MgNi5As2 (Immm), (010) surface; ML-RPBE; energy of hydrogen adsorption with the revised Perdew–Burke–Ernzerhof (RPBE) functional: -0.51 eV
tetragonal Sr₂OSe (P4/nmm); ML-DFT (r2SCAN); electron effective mass m*: 0.40 m0
Hg₀.₀₆₂₅Mg₀.₉₃₇₅Se₀.₆₂₅Te₀.₃₇₅/gallium antimonide heterojunction, pseudomorphic on GaSb(001); ML-HSE06 + SOC (remark: this method failed a lab check); conduction band step from Hg₀.₀₆₂₅Mg₀.₉₃₇₅Se₀.₆₂₅Te₀.₃₇₅ to GaSb: -0.27 eV
rhombohedral Sc₂LaRh₄In (R3̄m); ML-DFT (r2SCAN); plasma energy: 3.08 eV
1L-GaTe/lead(100) interface; ML-r2SCAN+rVV10; work per unit area to rigidly separate the interface: 0.28 J m-2
orthorhombic Sc₆ZnTe₂ (Pnma); ML-DFT (r2SCAN); plasma energy: 1.45 eV
monoclinic Li₄SeO₅ (C2/c), (001) surface plane, from the bulk band edges; ML-hybrid DFT (HSE06); ionization potential (IP): 6.71 eV
tetragonal Mn₂Au(103) contact on L-Mg₂NF(001); ML-r2SCAN+rVV10 with HSE06 band edges (remark: this method failed a lab check); n-type Schottky barrier: 1.62 eV
Y3MgAlS7 (P63); ML-DFT (r2SCAN) (remark: without LO-TO splitting); highest-frequency Γ mode without LO–TO splitting: 490 cm⁻¹
melt-quenched amorphous Ga₁₅.₅Hf₁₄.₇Sr₈.₅O₆₁.₂; ML-r2SCAN+rVV10 (remark: a learned potential made the glass); density: 6.60 g/cm³
melt-quenched amorphous aluminum-arsenic-tellurium-sulfur (8 at.% Al, 36 at.% As, 29 at.% Te and 27 at.% S); an ML model of a learned potential; density: 4.30 g/cm³
tetragonal tantalum dioxide (100) contact on cubic silicon(111); ML-r2SCAN+rVV10 with HSE06 band edges (remark: this method failed a lab check); n-type Schottky barrier: 0.68 eV
Sc₃FeC₄/germanium(001); ML-r2SCAN with HSE06 band edges (remark: this method failed a lab check); n-type Schottky barrier: 0.35 eV
Al-ended 312 MAX-type titanium aluminum carbide 312 (0001) with an yttrium(0001) overlayer; ML-r2SCAN+rVV10 (remark: this method failed a lab check); work of separation: 2.67 J m-2
CdS0.3125Se0.6875/CdSe on InAs(001); ML-HSE06 + SOC (remark: this method failed a lab check); conduction band step from CdS₀.₃₁₂₅Se₀.₆₈₇₅ to CdSe: -0.04 eV
monoclinic MgGe₂TeS₆ (C2/c); ML-DFT (r2SCAN) (remark: without LO-TO splitting); highest-frequency Γ mode without LO–TO splitting: 419 cm⁻¹
tetragonal TiNiMnGa₂ (P4/nmm); ML-DFT (r2SCAN); modulus of rigidity (G): 59 GPa
melt-quenched amorphous La₁₈.₆Hf₁₇.₉O₆₃.₆; ML-r2SCAN+rVV10 (remark: a learned potential made the glass); modulus of elasticity: 103 GPa
rhombohedral BaSn₆Ge (R3̄m); ML-DFT (r2SCAN); modulus of rigidity (G): 23.3 GPa
orthorhombic La₂TaN₃ (Pmmm), (112) surface plane; ML-DFT (r2SCAN); E_surf: 1.17 J m-2
Nb5TcCo2B6 (Amm2); ML-DFT (r2SCAN); modulus of rigidity (G): 186 GPa
Ru2Zn6Ga (C2/m); ML-DFT (r2SCAN); predicted bandgap: 0.00 eV
V2SiNi4MoPd5 (Cm); ML-r2SCAN, from the Fermi surface; ⟨ωp⟩: 2.51 eV
monoclinic YAuS₃ (P2₁/m); ML-r2SCAN+rVV10; electron effective mass m*: 0.61 m0
1L-ZrNCl/ruthenium(112̄0) interface; ML-r2SCAN+rVV10 with HSE06 band edges (remark: this method failed a lab check); n-type Schottky barrier: 0.00 eV
hexagonal ScZrB₄ (P6/mmm); ML-DFT (r2SCAN); modulus of rigidity (G): 226 GPa
monoclinic BaTaCu₂As₃ (C2), temperature: 300; ML-DFT (r2SCAN); isotope-pure κph at room temperature, averaged over directions (BTE, r2SCAN): 1.53 W/(m·K)
PtCuAl4 (P4/mmm), (102) surface; ML-DFT (r2SCAN); work function: 4.46 eV
hexagonal LaHg₂ (P6/mmm); ML-DFT (r2SCAN); B0: 59 GPa
tetragonal Ni₂Te₃P₃Pd (P4mm); ML-DFT (r2SCAN); resistivity ρ at 300 K: 35.6 micro-ohm cm
cubic Ru₂ScSb (Fm3̄m); ML-DFT-PBEsol; resistivity ρ at 300 K: 20.9 micro-ohm cm
cubic CrMnRhGa (F4̄3m); ML-DFT (r2SCAN); predicted bandgap: 0.00 eV